Source of all values: a machine-learned model estimating the named method's output, not calculations or measurements. Some random noise has been added.

Entry for S on the Ge sublattice adjacent to the Ni_i defect in Ge (Fd-3m): estimated HSE06 neutral-pair binding energy (positive when the pair is more stable than its separate neutral parts) = 0.92 eV.
System: a single TeV defect in Si (Fd-3m) with one Cr atom in an interstitial position attached (remark: all defects neutral); functional: estimated HSE06; interstitial trapping energy: 2.8 eV.
What does estimated HSE06 give for the pair binding energy of Ni at a site normally held by Si as a nearest neighbour of the Ni_Si substitutional defect in SiGe, ordered as zinc blende (the real alloy is random) (remark: all defects neutral)? about -0.1 eV.
The table lists the estimated HSE06 neutral-pair binding energy (positive when the pair is more stable than its separate neutral parts) for Hf on a host lattice site in the first coordination shell of a substitutional Cu atom in Ge (Fd-3m) as about 1.1 eV.
